Estimates for ideal, clean interfaces

With ML-predicted r2SCAN+rVV10, we obtain for monoclinic BiVO4(110)/Nd2O3(0001) a work of interfacial separation of 1.11 J/m^2.
Calculations on TaAs(001)/TaGe2(10-10) with ML-predicted r2SCAN+rVV10 yield a work of interfacial separation of 4.3 J/m^2.
With ML-predicted r2SCAN+rVV10, we obtain for P4/mmm CoPt(101) on P63/mmc Mo2GaC(0001) a work of interfacial separation of 4.99 J/m^2.
Calculations on BaAu2P4(001)/BeF2(10-10) with ML-predicted r2SCAN+rVV10 yield a work of interfacial separation of 0.68 J/m^2.